According to ML-r²SCAN, TiCr<sub>2</sub>Al<sub>4</sub> (No. 6) has an interband contribution to ε<sub>2</sub> at 1.25 eV of 30.6.
At the ML-r²SCAN level, La<sub>4</sub>Tl<sub>2</sub>Ga<sub>2</sub>C<sub>3</sub>N<sub>3</sub> (No. 187) shows an interband contribution to ε<sub>2</sub> at 1.25 eV of 11.7.
According to ML-r²SCAN, TiCu<sub>2</sub>Au<sub>3</sub> (No. 123) has an interband contribution to ε<sub>2</sub> at 1.25 eV of 24.6.
At the ML-r²SCAN level, Ti7Bi2 (P-62m) shows an interband contribution to ε<sub>2</sub> at 1.25 eV of 34.8.
According to ML-r²SCAN, Sr<sub>3</sub>Au<sub>3</sub>Al<sub>8</sub> (No. 71) has an interband contribution to ε<sub>2</sub> at 1.25 eV of 30.1.
At the ML-r²SCAN level, Ba<sub>2</sub>AlZn<sub>3</sub>Ga<sub>3</sub>Si (No. 47) shows an interband contribution to ε<sub>2</sub> at 1.25 eV of 21.6.
At the ML-r²SCAN level, LaRaTiO<sub>2</sub> (No. 107) shows an interband contribution to ε<sub>2</sub> at 1.25 eV of 11.9.
At the ML-r²SCAN level, Sr<sub>3</sub>Y<sub>2</sub>BIr<sub>3</sub>S (No. 160) shows an interband contribution to ε<sub>2</sub> at 1.25 eV of 12.6.
At the ML-r²SCAN+rVV10 level, Sr3Hg2Sb4 (C2/m) shows an interband contribution to ε<sub>2</sub> at 1.25 eV of 7.0.
At the ML-r²SCAN+rVV10 level, RhNbSe<sub>4</sub> (No. 10) shows an interband contribution to ε<sub>2</sub> at 1.25 eV of 13.0.
According to ML-r²SCAN, Mg<sub>3</sub>RhIr<sub>2</sub>Sc<sub>3</sub> (No. 189) has an interband contribution to ε<sub>2</sub> at 1.25 eV of 31.3.
According to ML-r²SCAN, ZnGa<sub>2</sub>Sb<sub>2</sub>Pd<sub>3</sub>Au<sub>11</sub> (No. 12) has an interband contribution to ε<sub>2</sub> at 1.25 eV of 36.8.
According to ML-r²SCAN, Cr<sub>3</sub>Al<sub>2</sub>B<sub>2</sub> (No. 65) has an interband contribution to ε<sub>2</sub> at 1.25 eV of 24.8.
According to ML-r²SCAN, Mg<sub>4</sub>Si<sub>3</sub>Zn (No. 123) has an interband contribution to ε<sub>2</sub> at 1.25 eV of 12.4.
According to ML-r²SCAN, Bi<sub>3</sub>WMo (No. 12) has an interband contribution to ε<sub>2</sub> at 1.25 eV of 24.6.
According to ML-r²SCAN, Ti<sub>4</sub>Se<sub>2</sub>C (No. 139) has an interband contribution to ε<sub>2</sub> at 1.25 eV of 24.0.
According to ML-r²SCAN, Au3CuGaSn (P21/m) has an interband contribution to ε<sub>2</sub> at 1.25 eV of 42.8.
According to ML-r²SCAN, ZrHf<sub>2</sub>N<sub>4</sub> (No. 63) has an interband contribution to ε<sub>2</sub> at 1.25 eV of 2.98.
At the ML-r²SCAN level, YSc3In2Co3Rh3 (Pm) shows an interband contribution to ε<sub>2</sub> at 1.25 eV of 28.8.
At the ML-r²SCAN level, YHf<sub>3</sub>Al<sub>8</sub> (No. 132) shows an interband contribution to ε<sub>2</sub> at 1.25 eV of 30.0.
According to ML-r²SCAN+rVV10, Zn<sub>4</sub>Cu<sub>3</sub>Bi<sub>8</sub> (No. 115) has an interband contribution to ε<sub>2</sub> at 1.25 eV of 33.8.
According to ML-r²SCAN+rVV10, La<sub>3</sub>Y<sub>3</sub>NbBi<sub>18</sub>Se<sub>2</sub> (No. 7) has an interband contribution to ε<sub>2</sub> at 1.25 eV of 34.7.
At the ML-r²SCAN+rVV10 level, RhNb<sub>3</sub>S<sub>8</sub> (No. 12) shows an interband contribution to ε<sub>2</sub> at 1.25 eV of 9.7.
According to ML-r²SCAN, BaCaMg15Ga12Pd5Rh2 (P1) has an interband contribution to ε<sub>2</sub> at 1.25 eV of 35.7.
According to ML-r²SCAN, Zn<sub>2</sub>ZrIn<sub>4</sub>Ga (No. 123) has an interband contribution to ε<sub>2</sub> at 1.25 eV of 53.5.
According to ML-r²SCAN, Y<sub>6</sub>PtAu<sub>5</sub> (No. 26) has an interband contribution to ε<sub>2</sub> at 1.25 eV of 25.6.
According to ML-r²SCAN, HoCuSi (No. 194) has an interband contribution to ε<sub>2</sub> at 1.25 eV of 38.2.
According to ML-r²SCAN, RhIn4 (P4/nbm) has an interband contribution to ε<sub>2</sub> at 1.25 eV of 24.8.
According to ML-r²SCAN, Ti2MnFeNi2Ga2 (Pc) has an interband contribution to ε<sub>2</sub> at 1.25 eV of 26.8.
According to ML-r²SCAN, TaMg<sub>3</sub>Cu<sub>2</sub> (No. 123) has an interband contribution to ε<sub>2</sub> at 1.25 eV of 33.5.
According to ML-r²SCAN, Sn<sub>4</sub>PdIn<sub>3</sub> (No. 123) has an interband contribution to ε<sub>2</sub> at 1.25 eV of 49.1.
According to ML-r²SCAN, La<sub>3</sub>PdAl<sub>4</sub> (No. 59) has an interband contribution to ε<sub>2</sub> at 1.25 eV of 31.8.